Neural-network predictions for real and hypothetical materials.

ML-r²SCAN run on FeGe on β-Ga2O3(-201) finished: interface energy = 1.69 J/m²